{"formula": "NbFeCo2", "sg": "P4/mmm", "xc": "ML-r2SCAN meta-GGA", "highest plasma frequency [eV]": 4.61}
{"formula": "AgSiTe4", "sg": "Cmc21", "xc": "ML-r2SCAN+rVV10", "highest plasma frequency [eV]": 3.36}
{"formula": "RhTe", "sg": "Pnma", "xc": "ML-r2SCAN meta-GGA", "highest plasma frequency [eV]": 4.21}
{"formula": "AsSeAg4", "sg": "Cmmm", "xc": "ML-r2SCAN+rVV10", "highest plasma frequency [eV]": 4.50}
{"formula": "Al₂NiSc", "sg": "Cmcm", "xc": "ML-r2SCAN meta-GGA", "highest plasma frequency [eV]": 4.74}
{"formula": "Ca2Cr3PtSi4", "sg": "P-4m2", "xc": "ML-r2SCAN meta-GGA", "highest plasma frequency [eV]": 2.91}
{"formula": "Ge₂YZn₂", "sg": "Cmcm", "xc": "ML-r2SCAN meta-GGA", "highest plasma frequency [eV]": 5.74}
{"formula": "Fe₅In₆Ir", "sg": "Cmmm", "xc": "ML-r2SCAN meta-GGA", "highest plasma frequency [eV]": 3.07}
{"formula": "YTi2In6", "sg": "P6/mmm", "xc": "ML-r2SCAN meta-GGA", "highest plasma frequency [eV]": 4.01}
{"formula": "Ga₂MgTb₂", "sg": "P4/mbm", "xc": "ML-r2SCAN meta-GGA", "highest plasma frequency [eV]": 3.75}
{"formula": "AsAu₇Bi₂", "sg": "P4̄m2", "xc": "ML-r2SCAN meta-GGA", "highest plasma frequency [eV]": 4.60}
{"formula": "Ca₄SiZn₃", "sg": "R3̄m", "xc": "ML-r2SCAN meta-GGA", "highest plasma frequency [eV]": 4.97}
{"formula": "LaCa2Sn", "sg": "Cmcm", "xc": "ML-r2SCAN meta-GGA", "highest plasma frequency [eV]": 1.86}
{"formula": "Ag₅AlO₆", "sg": "Cmmm", "xc": "ML-r2SCAN meta-GGA", "highest plasma frequency [eV]": 2.77}
{"formula": "N₅Si₂Zr", "sg": "Immm", "xc": "ML-r2SCAN meta-GGA", "highest plasma frequency [eV]": 4.27}
{"formula": "BCMn₂Ru₂V₂", "sg": "I4/mmm", "xc": "ML-r2SCAN meta-GGA", "highest plasma frequency [eV]": 3.20}
{"formula": "GaO₆PtZn", "sg": "P3̄1c", "xc": "ML-r2SCAN meta-GGA", "highest plasma frequency [eV]": 1.58}
{"formula": "Hf₃Ni₂Sc", "sg": "Pmc2₁", "xc": "ML-r2SCAN meta-GGA", "highest plasma frequency [eV]": 3.19}
{"formula": "Ag₆HoZn₂", "sg": "P6̄2m", "xc": "ML-r2SCAN meta-GGA", "highest plasma frequency [eV]": 5.67}
{"formula": "GaMg₂Y", "sg": "Pnma", "xc": "ML-r2SCAN meta-GGA", "highest plasma frequency [eV]": 2.74}
{"formula": "Al₂MnTi₈", "sg": "Immm", "xc": "ML-r2SCAN meta-GGA", "highest plasma frequency [eV]": 2.05}
{"formula": "IrGeAu4", "sg": "Cmmm", "xc": "ML-r2SCAN meta-GGA", "highest plasma frequency [eV]": 5.70}
{"formula": "Hf₁₂N₉Sb₂Sc", "sg": "P6₃/mmc", "xc": "ML-r2SCAN meta-GGA", "highest plasma frequency [eV]": 3.56}
{"formula": "Ag₂InSc₈", "sg": "C2/m", "xc": "ML-r2SCAN meta-GGA", "highest plasma frequency [eV]": 1.68}